Output of a DFT surrogate for materials that may not exist:

When the Fm-3m TiN(100)/Fm-3m Rb₂PtCl₆(111) interface is calculated with ML-r2SCAN+rVV10 with HSE06 band edges (remark: this method failed a lab check), the Schottky barrier to the conduction band is 0.67 eV.

When the I4/m Ti₄O₅(101)/P4/nmm BiOF(001) interface is calculated with ML-r2SCAN+rVV10 with HSE06 band edges (remark: this method failed a lab check), the Schottky barrier to the conduction band is 0.86 eV.

We ran ML-r2SCAN+rVV10 with HSE06 band edges on the P6₃/mmc Pr(0001)/C2/m Al₂O₃(100) interface (remark: this method failed a lab check; 4f levels left out) and found that its Schottky barrier to the conduction band is 1.30 eV.

We ran ML-r2SCAN+rVV10 with HSE06 band edges on P4/mmm MnIr(101) on Cmcm YBO3(100) (remark: this method failed a lab check) and found that its Schottky barrier to the conduction band is 3.30 eV.

We ran ML-r2SCAN+rVV10 with HSE06 band edges on the Pm-3m BaMoO₃(110)/Pnma BiCuS₂(100) interface, lattice match 3 (remark: this method failed a lab check) and found that its Schottky barrier to the conduction band is 0.13 eV.

We ran ML-r2SCAN+rVV10 with HSE06 band edges on the Pm-3m CoAl(111)/F-43m SiGe(110) interface (remark: this method failed a lab check) and found that its Schottky barrier to the conduction band is 0.68 eV.

When Pm-3m ZrRu(100) on I41/a SrWO4(112) is calculated with ML-r2SCAN+rVV10 with HSE06 band edges (remark: this method failed a lab check), the Schottky barrier to the conduction band is 0.92 eV.

We ran ML-r2SCAN+rVV10 with HSE06 band edges on the I4/mcm CuAl₂(211)/Pm-3m BaSnO₃(100) interface (remark: this method failed a lab check) and found that its Schottky barrier to the conduction band is -0.65 eV.

When Pm-3m ZrRu(100) on Pmc21 InGaN2(100) [wurtzite (11-20)] is calculated with ML-r2SCAN+rVV10 with HSE06 band edges (remark: this method failed a lab check), the Schottky barrier to the conduction band is -0.13 eV.

We ran ML-r2SCAN+rVV10 with HSE06 band edges on the Fm-3m Al(111)/R-3m CuInO₂(01-12) interface (remark: this method failed a lab check) and found that its Schottky barrier to the conduction band is 0.17 eV.

When the C2/m Ni₃Sn₄(100)/P4mm BaTiO₃(110) interface is calculated with ML-r2SCAN+rVV10 with HSE06 band edges (remark: this method failed a lab check), the Schottky barrier to the conduction band is 0.07 eV.

We ran ML-r2SCAN+rVV10 with HSE06 band edges on the Pnma NiSi(111)/Fm-3m PdO(100) interface (remark: this method failed a lab check) and found that its Schottky barrier to the conduction band is 0.59 eV.

When the R-3m Pt₃Te₄(0001)/F-43m TiPtGe(110) interface is calculated with ML-r2SCAN+rVV10 with HSE06 band edges (remark: this method failed a lab check), the Schottky barrier to the conduction band is 0.95 eV.

We ran ML-r2SCAN+rVV10 with HSE06 band edges on Fm-3m Ni(111) on I-42m Zr3GeO8(101) (remark: this method failed a lab check) and found that its Schottky barrier to the conduction band is 2.19 eV.

We ran ML-r2SCAN+rVV10 with HSE06 band edges on Fm-3m Ag(110) on R-3m TlErS2(0001) (remark: this method failed a lab check; 4f levels left out) and found that its Schottky barrier to the conduction band is 1.08 eV.

When the Pnma NiSi(111)/I-42d CuGaSe₂(110) interface is calculated with ML-r2SCAN+rVV10 with HSE06 band edges (remark: this method failed a lab check), the Schottky barrier to the conduction band is 0.59 eV.